Calculated results with some random noise added

crystal; system; functional; remark; binding energy (positive if they attract) (La_Hf(+1) + Sc_Hf(0) → La_Hf–Sc_Hf(+1)) [eV]
ferroelectric orthorhombic HfO2; lanthanum-for-hafnium substitution next to a scandium-for-hafnium substitution; approximate HSE06 hybrid DFT; "the host may rearrange around La_Hf–Sc_Hf(+1); the host may rearrange around La_Hf(+1)"; 1.17